Task: estimate the ML-r²SCAN result for a dilute Au solute in Zr in P6/mmm.
Answer: solution energy referenced to the solute's elemental chemical potential -0.76 eV

Task: estimate the ML-r²SCAN result for a dilute Pt solute in Y in P63/mmc.
Answer: solution energy referenced to the solute's elemental chemical potential -1.69 eV

Task: estimate the ML-r²SCAN result for a dilute Nb solute in Rh in Fm-3m.
Answer: solution energy referenced to the solute's elemental chemical potential -2.01 eV

Task: estimate the ML-r²SCAN result for an isolated La solute atom in palladium in Fm-3m.
Answer: solution energy referenced to the solute's elemental chemical potential -2.61 eV

Q: What does ML-r²SCAN give for an isolated Sc solute atom in ruthenium in P6_3/mmc?
A: The solution energy referenced to the solute's elemental chemical potential is -0.11 eV.

Q: What does ML-r²SCAN give for an isolated Cu solute atom in bcc chromium?
A: The solution energy referenced to the solute's elemental chemical potential is 0.90 eV.

Task: estimate the ML-r²SCAN result for an isolated Sn solute atom in A15 molybdenum.
Answer: solution energy referenced to the solute's elemental chemical potential 0.30 eV